formula	space group	case	functional	remark	result
lanthanum platinum silicide (LaPt<sub>2</sub>Si<sub>2</sub>)	P2<sub>1</sub>/c, no. 14	-	ML-DFT-r2SCAN	-	formation energy -1.2 eV per atom
melt-quenched amorphous Si<sub>0.52</sub>Y<sub>0.39</sub>Ti<sub>0.09</sub>O<sub>0.96</sub>N<sub>0.56</sub>	-	-	an ML model of a learned potential	-	density (d) 3.9 g cm⁻³
amorphous Sn43W34Si14Ga9 oxide	-	-	ML-r2SCAN+rVV10	a learned potential made the glass	formation energy per atom -2.1 eV per atom
lanthanum bismuth sulfide (La<sub>3</sub>BiS<sub>6</sub>)	P2<sub>1</sub>/m, no. 11	La vacancy migration, ion charge: 1, path: the easiest	ML-HSE06 on a learned potential's paths	-	migration barrier 1.5 eV
barium praseodymium calcium oxide (BaPr<sub>2</sub>CaO<sub>5</sub>)	I4/mcm, no. 140	(102) slab, from the bulk band edges	ML-DFT-HSE06	4f levels left out	ionization potential 4.7 eV
samarium ruthenium germanide (SmRu<sub>2</sub>Ge<sub>2</sub>)	I4/mmm, no. 139	(105) slab	ML-DFT-r2SCAN	-	electron work function 3.8 eV
La-Zn-Al compound La<sub>2</sub>Zn<sub>5</sub>Al<sub>3</sub>	P-4m2, no. 115	-	ML-DFT-r2SCAN	-	plasma energy 4.3 eV
Sr10U2Cu5MoW2O30	I4/m	-	ML-r2SCAN+U	without LO-TO splitting	ω<sub>max</sub>(Γ) 854 1/cm
V<sub>3</sub>B<sub>2</sub> on top of silicon(001), with segregated Li	-	-	ML-DFT-r2SCAN	-	areal energy density of the interface 1.2 J m⁻²
Si<sub>2</sub>RhPt<sub>5</sub>	Pbam, no. 55	-	ML-DFT-r2SCAN	-	plasma energy 3.0 eV
Ca3MgZn4	P4/mmm	-	ML-DFT-r2SCAN	-	plasma energy 5.6 eV
calcium oxide on top of tungsten diselenide monolayer	-	-	ML-r2SCAN with hybrid band edges	a learned potential made the glass; this method failed a lab check	conduction band offset (CaO minus WSe<sub>2</sub>) 2.4 eV
Ir(001) on WO3(−101) (monoclinic tungsten trioxide structure)	-	-	ML-r2SCAN+rVV10 with HSE06 band edges	-	electron barrier height 0.1 eV
zirconium silicon sulfide–MoSSe monolayer (Se side down) interface	-	-	ML-r2SCAN+rVV10	-	work of adhesion W<sub>adh</sub> for rigid separation 0.3 J m⁻²
YZr15O12N13	R3	neutral N vacancy, N-rich	ML-DFT-r2SCAN	-	ΔE<sub>f</sub> 2.8 eV
Fm-3m NdSe(100) on P63/mcm Ta5N6(0001)	-	-	ML-r2SCAN+rVV10	this method failed a lab check	W<sub>sep</sub> 1.8 J m⁻²
C<sub>32</sub>H<sub>40</sub>N<sub>2</sub>O<sub>4</sub>	P1, no. 1	-	ML-DFT-r2SCAN	-	optical permittivity ε<sub>opt</sub> 2.7
lanthanum copper arsenide (La<sub>4</sub>Cu<sub>3</sub>As<sub>4</sub>)	P6<sub>3</sub>cm, no. 185	-	ML-DFT-r2SCAN	-	formation energy -1.2 eV per atom
K6Si2O7	P21/c	N on O's site	ML-r2SCAN with HSE06 band edges	further charges may be stable	(0/+) charge transition level above the VBM 0.7 eV
In<sub>3</sub>NaP<sub>2</sub>S<sub>2</sub>	P4/nbm, no. 125	-	ML-DFT-r2SCAN	-	estimated bandgap 1.1 eV
CuF<sub>2</sub>Zn<sub>3</sub>	Cmmm, no. 65	-	ML-DFT-r2SCAN	-	plasma energy 5.1 eV
CaPdF<sub>6</sub>(11-20)/Ba<sub>3</sub>In<sub>2</sub>O<sub>6</sub>(001) heterostructure	-	-	ML-r2SCAN+rVV10 with HSE06 band edges	-	valence-band offset (CaPdF<sub>6</sub> minus Ba<sub>3</sub>In<sub>2</sub>O<sub>6</sub>) -3.0 eV
Cs4Au2BiP	Amm2	As on Bi's site, in the growth that favours it most	ML-r2SCAN with HSE06 band edges	further charges may be stable	formation energy (E<sub>F</sub> = E<sub>g</sub>/2) 0.0 eV
zirconia–CaNi interface	-	-	ML-DFT-r2SCAN	a learned potential made the glass; this method failed a lab check	effective workfunction Φ<sub>eff</sub> 3.6 eV
HfGeMo<sub>3</sub>PO<sub>11</sub>	Pc, no. 7	-	ML-r2SCAN+U	-	effective mass of holes 9 mₑ
strontium(0001)/In<sub>4</sub>Sn<sub>3</sub>O<sub>12</sub>(001) interface	-	-	ML-r2SCAN+rVV10 with HSE06 band edges	this method failed a lab check	electron barrier height -0.8 eV
VH2 on Si(110), with segregated F	-	-	ML-r2SCAN with HSE06 band edges	this method failed a lab check	electron barrier height 0.3 eV
HfW<sub>2</sub>(111)/InGaO<sub>3</sub>(0001)	-	-	ML-r2SCAN+rVV10	this method failed a lab check	W<sub>sep</sub> 4.2 J m⁻²
strontium gallium antimonide (SrGaSb<sub>2</sub>)	C2/m, no. 12	-	ML-r2SCAN+rVV10	without LO-TO splitting	ω<sub>max</sub>(Γ) 211 1/cm
strontium cobalt bismuth oxide (SrCoBiO<sub>4</sub>)	P2<sub>1</sub>/c, no. 14	-	ML-r2SCAN+U	-	estimated bandgap 1.9 eV
SnNb2O6	C2/c	(100) surface, from the bulk band edges	ML-DFT-r2SCAN	-	ionization potential 5.3 eV
Ba3ZnPtO6	R-3c	Li on Zn's site	ML-r2SCAN with HSE06 band edges	further charges may be stable	acceptor ionization energy (−/0) 0.8 eV